Estimated by a model fitted to DFT

monoclinic HfO2 (space group P21/c), Br on O's site next to Si on O's site by ML-predicted HSE (remark: shallow levels aren't counted) => transition level below conduction band (+3/+1) 2.98 eV